Rough figures, taken from calculations and perturbed at random.

The approximate DFT (r2SCAN) data give the energy at the P site in the sixth atomic layer of InP relative to the main interface site for Sb in place of As or P at the interface of In0.5Ga0.5As on InP(001) (1.43×10¹⁴ per cm²) as about 0.04 eV.
Going by approximate hybrid DFT (HSE06), the energy change on moving the impurity from the main interface site to the In site in the bulk of InP for Sn substituting for Al or In at the In<sub>0.5</sub>Al<sub>0.5</sub>As/InP(001) interface (1.43×10¹⁴ per cm²) should be about 0.15 eV.
The value we adopt for the approximate DFT (r2SCAN) energy change on moving the impurity from the main interface site to the Si site in the bulk of Si<sub>0.5</sub>Ge<sub>0.5</sub> of a substitutional Sn impurity (Ge or Si site) at the Si<sub>0.5</sub>Ge<sub>0.5</sub>-on-Si(111) interface (1.95×10¹⁴ per cm²) (remark: the alloy is an ordered stand-in) is 0.1 eV.
Applied to a substitutional Be impurity (Ge or Si site) at the Si<sub>0.75</sub>Ge<sub>0.25</sub>-on-Si(001) interface (1.69×10¹⁴ per cm²) (remark: the alloy is an ordered stand-in), approximate hybrid DFT (HSE06) gives the energy change on moving the impurity from the main interface site to the Si site in the bulk of Si<sub>0.75</sub>Ge<sub>0.25</sub> as about -0.1 eV.
The approximate DFT (r2SCAN) result for the E<sub>rel</sub> of an interstitial in bulk Si vs. the main interface site of Li in an interfacial interstitial site of the Ge-on-Si(111) heterostructure (1.95×10¹⁴ per cm²) is about -0.02 eV.
The approximate hybrid DFT (HSE06) result for the energy change on moving the impurity from the main interface site to the Ga site in the bulk of GaAs of Ge substituting for Al or Ga at the AlAs/GaAs(001) interface (1.56×10¹⁴ per cm²) is 0.04 eV.
Approximate DFT (r2SCAN) energy of an interstitial in bulk Si<sub>0.5</sub>Ge<sub>0.5</sub> relative to the main interface site for interstitial fluorine at the interface of Si<sub>0.5</sub>Ge<sub>0.5</sub> grown on (110)-oriented silicon (1.19×10¹⁴ per cm²) (remark: the alloy is an ordered stand-in): 0.01 eV.
Estimated energy of the substitutional solute deep inside the Si region, relative to the primary interface site for a substitutional Ga impurity (Ge or Si site) at the Si<sub>0.5</sub>Ge<sub>0.5</sub>-on-Si(111) interface (1.95×10¹⁴ per cm²) (remark: the alloy is an ordered stand-in) (approximate DFT (r2SCAN)): about 0.24 eV.
For Be in place of Ge at the interface of GaAs on Ge(001) (1.55×10¹⁴ per cm²), approximate DFT (r2SCAN) gives the energy of the substitutional solute deep inside the Ge region, relative to the primary interface site as about 0.6 eV.
